Estimated by a model fitted to DFT

| Crystal | Functional | Remark | Work of separation [J/m²] |
|---|---|---|---|
| L12 ScRh3(100) grown on tetragonal MoSi2(110) | ML-r2SCAN+rVV10 | - | 4.9 |
| chalcopyrite MgGeP2(001) grown on cubic IrP3(100) | ML-r2SCAN+rVV10 | - | 2.1 |
| orthorhombic LaYO3(001) grown on orthorhombic InOF(101) | ML-r2SCAN+rVV10 | - | 2 |
| hexagonal Dy(0001) grown on hexagonal LiO(10-10) | ML-r2SCAN+rVV10 | this method failed a lab check: work of separation | 5.9 |